Surrogate-model predictions

At the estimated r2SCAN+rVV10 level, a ScNiSb (110) [F-43m]/cadmium tin arsenide (101) [I-42d] stack shows a separation work of 1.63 J/m^2.
At the estimated r2SCAN+rVV10 level, a Ti2AlC (0001) [P6_3/mmc]/YMg (100) [Pm-3m] stack shows a separation work of 2.69 J/m^2.
At the estimated r2SCAN+rVV10 level, a nickel monoaluminide (110) [Pm-3m]/copper gallium diselenide (101) [I-42d] stack (remark: this method failed a lab check: work of separation) shows a separation work of 1.27 J/m^2.
According to estimated r2SCAN+rVV10, a praseodymium hexaboride (111) [Pm-3m]/ruthenium diphosphide (001) [Pnnm] stack (remark: this method failed a lab check: work of separation) has a separation work of 2.23 J/m^2.
At the estimated r2SCAN+rVV10 level, a copper gallium sulfide (101) [I-42d]/Ba3As2O8 (01-12) [R-3m] stack shows a separation work of 0.82 J/m^2.
According to estimated r2SCAN+rVV10, a dititanium carbide (111) [Fd-3m]/molybdenum ditelluride (0001) [P6_3/mmc] stack (remark: this method failed a lab check: work of separation) has a separation work of 2.24 J/m^2.
According to estimated r2SCAN+rVV10, a strontium indate (001) [Pnma]/Ba2ZrS4 (001) [I4/mmm] stack has a separation work of 0.99 J/m^2.
According to estimated r2SCAN+rVV10, a Hf3Si2 (110) [P4/mbm]/thulium (10-11) [P6_3/mmc] stack has a separation work of 3.32 J/m^2.
At the estimated r2SCAN+rVV10 level, a PdHg (101) [P4/mmm]/indium antimonide (110) [F-43m] stack (remark: this method failed a lab check: work of separation) shows a separation work of 1.15 J/m^2.
According to estimated r2SCAN+rVV10, P42/nmc ZrO2(001) on Fm-3m NaF(100) has a separation work of 0.59 J/m^2.
At the estimated r2SCAN+rVV10 level, a dititanium carbide (100) [Fd-3m]/titanium nitride (100) [Fm-3m] stack shows a separation work of 4.46 J/m^2.
At the estimated r2SCAN+rVV10 level, a molybdenum disilicide (110) [I4/mmm]/magnesium iodide (0001) [P-3m1] stack (remark: this method failed a lab check: work of separation) shows a separation work of 0.39 J/m^2.
At the estimated r2SCAN+rVV10 level, an InGaN2 (010) [Pmc2_1] [wurtzite (10-10)]/Sr2Sn (100) [Pnma] stack shows a separation work of 1.84 J/m^2.
At the estimated r2SCAN+rVV10 level, an iridium (100) [Fm-3m]/holmium (0001) [P6_3/mmc] stack shows a separation work of 5.36 J/m^2.
At the estimated r2SCAN+rVV10 level, a SrSn (111) [Cmcm]/TaNi3 (001) [Pmmn] stack shows a separation work of 2.42 J/m^2.
At the estimated r2SCAN+rVV10 level, Fd-3m ZnAl2S4(100) on P-1 HfZrO4(001) [baddeleyite (001)] shows a separation work of 1.47 J/m^2.
According to estimated r2SCAN+rVV10, a magnesium orthosilicate (010) [Pnma]/titanium dioxide (100) [P4_2/mnm] stack has a separation work of 1.61 J/m^2.
At the estimated r2SCAN+rVV10 level, a barium peroxide (001) [I4/mmm]/Cu2ZnGeTe4 (001) [I-4] stack shows a separation work of 0.67 J/m^2.
According to estimated r2SCAN+rVV10, an YRh2 (111) [Fd-3m]/MgPd (111) [Pm-3m] stack has a separation work of 2.74 J/m^2.
At the estimated r2SCAN+rVV10 level, I4/mmm Sr4P2O(101) on Pnma GeSe(100) shows a separation work of 0.96 J/m^2.
At the estimated r2SCAN+rVV10 level, a NdPt2 (110) [Fd-3m]/gold (111) [Fm-3m] stack shows a separation work of 2.6 J/m^2.
At the estimated r2SCAN+rVV10 level, a PtSn (10-11) [P6_3/mmc]/strontium selenide (100) [Fm-3m] stack (remark: this method failed a lab check: work of separation) shows a separation work of 1.11 J/m^2.
At the estimated r2SCAN+rVV10 level, a titanium (10-10) [P6_3/mmc]/aluminum niobate (001) [C2/m] stack (remark: this method failed a lab check: work of separation) shows a separation work of 1.96 J/m^2.
According to estimated r2SCAN+rVV10, I4/mmm Ba4Sb2O(001) on Cmcm Gd3NbO7(010) has a separation work of 0.85 J/m^2.
According to estimated r2SCAN+rVV10, a calcium stannate (01-12) [R-3]/InPS4 (100) [I-4] stack has a separation work of 0.37 J/m^2.
At the estimated r2SCAN+rVV10 level, R-3m Th3N4(0001) on Pmn21 Cu2CdSiSe4(010) shows a separation work of 0.97 J/m^2.
At the estimated r2SCAN+rVV10 level, Pm-3m ScPt3(100) on P4/mmm FePt(100) shows a separation work of 4.53 J/m^2.
At the estimated r2SCAN+rVV10 level, Pm-3m RbCaF3(100) on F-43m GaSb(110) shows a separation work of 0.31 J/m^2.
At the estimated r2SCAN+rVV10 level, a tantalum (110) [Im-3m]/Ga2AsP (112) [P-4m2] [zincblende (110)] stack (remark: this method failed a lab check: work of separation) shows a separation work of 2.77 J/m^2.
According to estimated r2SCAN+rVV10, P6/mmm TiB2(10-11) on Pm-3m MgAu(111) has a separation work of 2.16 J/m^2.
At the estimated r2SCAN+rVV10 level, a titanium disilicide (010) [Cmcm]/RbO (013) [Immm] stack (remark: this method failed a lab check: work of separation) shows a separation work of 0.43 J/m^2.
At the estimated r2SCAN+rVV10 level, a niobium carbide (100) [Fm-3m]/tantalum phosphide (103) [I4_1md] stack shows a separation work of 1.68 J/m^2.